# A fitted model's guesses

ML-r²SCAN run on Sr₂ZrGeO₆ (space group No. 148) (remark: without LO-TO splitting) finished: highest-frequency Γ mode without LO–TO splitting = 821 cm^-1
ML-HSE06 + spin-orbit coupling run on In₀.₀₆₂₅Al₀.₁₂₅Ga₀.₈₁₂₅N/AlGaN (68.75% Al), pseudomorphic on Al₀.₁₈₇₅Ga₀.₈₁₂₅N(0001) (remark: this method failed a lab check) finished: ΔE_v (In₀.₀₆₂₅Al₀.₁₂₅Ga₀.₈₁₂₅N relative to Al₀.₆₈₇₅Ga₀.₃₁₂₅N) = 0.4 eV